Estimates, from a fitted model

# ML-estimated band gap [electron volts]; ML-estimated mean atomic volume [Å³]; ML-estimated highest zone-centre phonon frequency [meV]
RbSb2S4 1.95 28 44
Rb8V18Ce2O53 2.31 16.4 130
Cs2I5.53SnCl0.47 1.28 44 25
Al2Li2SiS6 (Cc) 4.43 20 72
CuErBaTe3 1.34 30 20
Na0.475K0.025GePb1.75S4 2.07 25 52
Lu7O5F11 7.71 12.7 70
LuBiO3 2.94 14.7 76
FeGe2OS6Sr2 2.36 23 78
SnH6Br6O20 4.55 13.4 210
Sr0.99La0.01SnO3 4.34 13.1 93
Ag2LaBaSe4 1.60 27 25
BPSe4 2.18 25 86
Sn0.19Ge0.81Se 1.02 24 27
Al5SrNaO9 5.94 12.8 120
TaCl3Se 1.71 26 50
Li0.2Zn0.8Ge0.43Ga1.57N3 2.99 11.5 97
BaIn2GeS6 2.92 25 51
Dy4AlAsS9 2.27 21 56
Sb0.75Bi0.25SBr 1.98 26 38
Ta2Co2O7 (Fd-3m) 2.77 11.3 100
Ga4YRbSe8 2.46 27 38
TmHoNaCsS4 3.64 25 37
Ga2.4Ge0.6CuTe5 0.81 29 30
Co1.58Al1.42O4 3.16 9.5 91
Bi15.17In10.83S38 1.41 24 39
TaIr0.95Ni0.05Sn 1.56 19.4 26
LaSi4H2N7 5.12 11.0 220
Cs2C2S4 3.50 29 160
Pb0.96Fe0.04I2 2.38 41 15
In0.03Bi0.97I 0.43 40 15
ZnCu2Si0.05Sn0.95S4 1.56 19.9 50